A machine-learned model estimated all of the following values to approximate the stated functional; they are not calculations or measurements. Some random noise has been added.

Our ML-estimated r2SCAN+rVV10 estimate of the relaxed work of separation (cost per unit area of detaching the film, with the impurity on the more favourable face) for the Rh(001)/CaF2(111) (fluorite structure) interface after the addition of Si at a dose of 4.9e14 cm^-2 (remark: this method failed a lab check: a work of adhesion's change between two substrates) is about 0.5 J/m².
ML-estimated r2SCAN+rVV10 impurity-modified work of separation for an interface holding 4.9e14 Cl atoms per square centimetre between Bi(0001) and Ti-ended Ti2AlN(0001) (211 MAX structure) (remark: this method has passed no lab check, and failed one on pairs that react): about 0.77 J/m2.
The predicted best-site segregation energy for the TaN/SiGe(110) heterointerface hosting an extra Zn atom between lattice sites (remark: an idealized interface), using ML-estimated r2SCAN, is -2.8 eV.
This section concerns Zn at a site normally held by Si at the interface of WNi4 on Si(110) (remark: an idealized interface), whose interface segregation energy (lowest-energy interface site minus semiconductor bulk site) in ML-estimated r2SCAN is -1.5 eV.
With ML-estimated HSE06, the pair binding energy (neutral charge states, negative if unbound) for an extra Pt atom between lattice sites next to interstitial Co in SiC (P63mc) is 2.5 eV.
